According to ML-DFT (r2SCAN), Zn2SnSiN4 in #31 has an electronic part of the relative permittivity (ε_el) of 5.7. According to ML-hybrid DFT (HSE06), Sr(AsF6)F in P-1 has an electronic part of the relative permittivity (ε_el) of 2.1. At the ML-hybrid DFT (HSE06) level, TaMo2O6 in #102 shows an electronic part of the relative permittivity (ε_el) of 7.3. According to ML-hybrid DFT (HSE06), Cs2Li2SiSe4 in #2 has an electronic part of the relative permittivity (ε_el) of 3.9. According to ML-DFT (r2SCAN), NaTlS2 in #173 has an electronic part of the relative permittivity (ε_el) of 5.6. At the ML-hybrid DFT (HSE06) level, Sn4Cr3O8Br in #123 shows an electronic part of the relative permittivity (ε_el) of 5.8. At the ML-DFT (r2SCAN) level, HoMnPS in Pmn21 shows a high-frequency dielectric constant ε_∞ (r2SCAN) of 10. According to ML-r²SCANh, CaHgCd2S4 in I-42m has an electronic part of the relative permittivity (ε_el) of 5.0. At the ML-hybrid DFT (HSE06) level, Li2CuTaTe4 in #146 shows an electronic part of the relative permittivity (ε_el) of 5.7. At the ML-HSE06, on the structure from r²SCAN+rVV10 level, CaPb3S4 in Pm-3m shows a high-frequency dielectric constant (HSE06) of 11. At the ML-r²SCAN and r²SCAN+rVV10 level, Al2ZnSe2S2 in #123 shows an electronic part of the relative permittivity (ε_el) of 5.8. According to ML-r²SCAN+U and PBEsol+U, InMnSbO6 in #163 has an electronic part of the relative permittivity (ε_el) of 5.8. According to ML-DFT (r2SCAN), SrCa2B12O21 in #6 has a high-frequency dielectric constant ε_∞ (r2SCAN) of 2.6. At the ML-DFT (r2SCAN) level, copper aluminium disulphide in #122 shows a high-frequency dielectric constant ε_∞ (r2SCAN) of 6.0. According to ML-DFT (r2SCAN), SrCu2SnSe4 in Ama2 has an electronic part of the relative permittivity (ε_el) of 9. According to ML-r²SCAN+U and HSE06, MnSn(AlO3)2 in #148 has an electronic part of the relative permittivity (ε_el) of 3.4. According to ML-r²SCAN and HSE06, NaGaSiO4 in R3 has an electronic part of the relative permittivity (ε_el) of 2.4. According to ML-hybrid DFT (HSE06), BVS3 in #2 has an electronic part of the relative permittivity (ε_el) of 7.9. At the ML-DFT (r2SCAN) level, Sc2TiO5 in #36 shows a high-frequency dielectric constant ε_∞ (r2SCAN) of 4.4. At the ML-DFT (r2SCAN) level, lead(II) orthovanadate in #5 shows a high-frequency dielectric constant ε_∞ (r2SCAN) of 4.9. At the ML-hybrid DFT (HSE06) level, Sr3Ti2Mn3O13 in #225 shows an electronic part of the relative permittivity (ε_el) of 6.7. At the ML-hybrid DFT (HSE06) level, CsYCu2OI4 in #14 shows an electronic part of the relative permittivity (ε_el) of 3.9. According to ML-r²SCAN and r²SCAN+rVV10, Hg3Se2Br2 in #199 has an electronic part of the relative permittivity (ε_el) of 5.9. At the ML-DFT (r2SCAN) level, LiCuPbO3 in #161 shows a high-frequency dielectric constant ε_∞ (r2SCAN) of 7.3.